ML-r2SCAN + spin-orbit coupling gives KInCl3 in #147 an Eg (r2SCAN+SOC) of 3.29 eV. ML-r2SCAN + spin-orbit coupling predicts that C18H24O6NiS4 in C2 has an Eg (r2SCAN+SOC) of 1.50 eV.